A fitted model's guesses for materials that may not exist.

ML-r2SCAN meta-GGA run on Al2TiO5 (Pnma), temperature: 300 finished: directionally averaged lattice thermal conductivity κ_l at room temperature for a monoisotopic composition (Peierls–Boltzmann equation, r2SCAN) = 12 W/m·K
ML-r2SCAN+rVV10 run on SnH2F4 (Cc), at T = 300 K finished: isotopically pure lattice thermal conductivity = 0.9 W/m·K
ML-r2SCAN meta-GGA run on YBi7Ge6O24 (R3), at T = 300 K finished: isotopically pure lattice thermal conductivity = 1.1 W/m·K
ML-r2SCAN+rVV10 run on Cs2SiTeS2 (C2/m), temperature: 300 finished: directionally averaged lattice thermal conductivity κ_l at room temperature for a monoisotopic composition (Peierls–Boltzmann equation, r2SCAN) = 0.4 W/m·K
ML-r2SCAN meta-GGA run on BaGa2O4 (barium gallate) (P2_1), at T = 300 K finished: isotopically pure lattice thermal conductivity = 1.9 W/m·K
ML-r2SCAN meta-GGA run on Sr3(CrO4)(TeO3)2 (P21), at 300 K finished: isotopically pure lattice thermal conductivity = 0.9 W/m·K
ML-r2SCAN+U run on Ba4Mn3ZrO12 (R-3m), at 300 K finished: isotopically pure lattice thermal conductivity = 5 W/m·K
ML-r2SCAN+rVV10 run on K2S (dipotassium monosulfide) (Pnma), at T = 300 K finished: isotopically pure lattice thermal conductivity = 1.0 W/m·K
ML-r2SCAN meta-GGA run on AgNaCdSiTe4 (I-4) finished: directionally averaged lattice thermal conductivity κ_l at room temperature for a monoisotopic composition (Peierls–Boltzmann equation, r2SCAN) = 0.6 W/m·K
ML-r2SCAN meta-GGA run on Ca2SnO4 (P4122), temperature: 300 finished: directionally averaged lattice thermal conductivity κ_l at room temperature for a monoisotopic composition (Peierls–Boltzmann equation, r2SCAN) = 10 W/m·K
ML-r2SCAN meta-GGA run on Al6Si21Ge14B6 (Pmc2_1), at T = 300 K finished: isotopically pure lattice thermal conductivity = 39 W/m·K
ML-r2SCAN meta-GGA run on MgTlSi4B22P3 (C2/m), temperature: 300 finished: directionally averaged lattice thermal conductivity κ_l at room temperature for a monoisotopic composition (Peierls–Boltzmann equation, r2SCAN) = 13 W/m·K
ML-r2SCAN meta-GGA run on TlIClO3F (P2_1/m), at T = 300 K finished: isotopically pure lattice thermal conductivity = 0.6 W/m·K
ML-r2SCAN+rVV10 run on Rb7InTe4 (R-3m), temperature: 300 finished: directionally averaged lattice thermal conductivity κ_l at room temperature for a monoisotopic composition (Peierls–Boltzmann equation, r2SCAN) = 0.4 W/m·K
ML-r2SCAN+rVV10 run on Al4GeAs2Se (I-4), at T = 300 K finished: isotopically pure lattice thermal conductivity = 35 W/m·K
ML-r2SCAN meta-GGA run on CuSnF6 (P3m1), at T = 300 K finished: isotopically pure lattice thermal conductivity = 2.9 W/m·K
ML-r2SCAN meta-GGA run on SrZnAsF (P4/nmm), at T = 300 K finished: isotopically pure lattice thermal conductivity = 4 W/m·K
ML-r2SCAN meta-GGA run on Bi2WO6 (Pca21), at 300 K finished: isotopically pure lattice thermal conductivity = 1.9 W/m·K
ML-r2SCAN meta-GGA run on Fr7CsCe4P8 (P-1), at T = 300 K finished: isotopically pure lattice thermal conductivity = 0.6 W/m·K
ML-r2SCAN+rVV10 run on K3LiSr2Ge2O8 (Pca2_1), temperature: 300 finished: directionally averaged lattice thermal conductivity κ_l at room temperature for a monoisotopic composition (Peierls–Boltzmann equation, r2SCAN) = 1.1 W/m·K
ML-r2SCAN meta-GGA run on CdZn3S4 (I-42m), at T = 300 K finished: isotopically pure lattice thermal conductivity = 14 W/m·K
ML-r2SCAN+U run on RaMn2O3 (Immm), at T = 300 K finished: isotopically pure lattice thermal conductivity = 4 W/m·K
ML-r2SCAN meta-GGA run on Sc3PrPb4O14 (R-3m), temperature: 300 finished: directionally averaged lattice thermal conductivity κ_l at room temperature for a monoisotopic composition (Peierls–Boltzmann equation, r2SCAN) = 1.9 W/m·K
ML-r2SCAN+U run on RbNaOs2O8 (C2/m), at T = 300 K finished: isotopically pure lattice thermal conductivity = 0.8 W/m·K